# Values estimated by a neural network for materials that may not exist (not calculations)

Task: estimate the ML-r2SCAN+rVV10 with HSE06 band edges result for SrSn2As2(0001) on a ZnSb(100) substrate (remark: this method failed a lab check).
Answer: Schottky barrier to the conduction band 0.23 eV